Sc6Au5Ge in Immm, (011) face by ML-r²SCAN → work function φ 3.38 eV
Y8Ti31OsN40 in Fmmm, neutral N vacancy, N-rich by ML-r²SCAN → formation enthalpy 0.60 eV
film of face-centered cubic Au(111) on α-Ge3N4(10-10) by ML-r2SCAN+rVV10 with HSE06 band edges (remark: this method failed a lab check) → n-type barrier height 2.59 eV
CsAl2RuO6 in Cmcm by ML-r2SCAN+rVV10 → modulus of rigidity 33.5 GPa
face-centered cubic Au(110) on a cubic AlP(100) substrate by ML-r2SCAN+rVV10 (remark: this method failed a lab check) → W_sep 2.08 J/m²
Sr3Al2P4 in Pnnm by ML-r2SCAN+rVV10 → hole effective mass 0.62 mₑ
Y3Si5 contact on AlP(110) by ML-r²SCAN → specific interface energy γi 0.24 J/m²
Li8Hg in I4/mmm, (112) face by ML-RPBE → DFT-RPBE adsorption energy E_ads of H -0.48 eV
MoNi4 on InAs(001) by ML-r²SCAN → specific interface energy γi 0.74 J/m²
MoNi9Al2 in P4/mmm by ML-r²SCAN → modulus of rigidity 108 GPa
Tl2CuVSe4 in Pmn21 by ML-r2SCAN+rVV10 → bulk modulus B 28.2 GPa
anhydrous magnesium sulfate (MgSO4) in Cmcm, praseodymium on the magnesium site (Pr_Mg), at the allowed chemical potentials that minimize its formation energy by ML-r2SCAN with HSE06 band edges (remark: further charges may be stable) → energy of defect formation with the Fermi level at the gap centre 2.31 eV
LuZr2Ge4P2Rh in P1 by ML-r²SCAN (remark: without LO-TO splitting) → highest optical phonon frequency at Γ 338 cm⁻¹
NdNi9Si2 in I41/amd by ML-r²SCAN → modulus of rigidity 80 GPa
Rb2KLaBr6 in P21/c, (11-1) surface by ML-r2SCAN+rVV10 → surface formation energy 0.24 J/m²
Ta3B4 contact on GaAs(100) by ML-r2SCAN with HSE06 band edges (remark: this method failed a lab check) → n-type barrier height 0.64 eV
Sn3Ir2GaO in Fd-3m, (211) face by ML-GGA-PBEsol → surface formation energy 0.90 J/m²
ScNbMnRu in F-43m by ML-r²SCAN → free-carrier plasma frequency 4.28 eV
Y3Mg32Cd3Ni in Amm2 by ML-r²SCAN → estimated electronic band gap 0.00 eV
Nb6CrBC4 in Cm by ML-r²SCAN → αV/3 at 300 K 5.2 ppm/K
film of face-centered cubic Ag(110) on orthorhombic ZnAs(100) by ML-r2SCAN+rVV10 with HSE06 band edges (remark: this method failed a lab check) → n-type barrier height 0.86 eV
Ti3HgC2 in P6/mmm, (21-31) face by ML-RPBE → RPBE-calculated adsorption energy E_ads for CO -2.05 eV
MnIrSb in P-62m, Mn and Ir on each other's sites, charge: 0 by ML-r²SCAN → formation energy of a close antisite pair 0.67 eV
La3Zr3Zn9Ga4Cu4 in P63mc by ML-r²SCAN → formation energy -0.43 eV per atom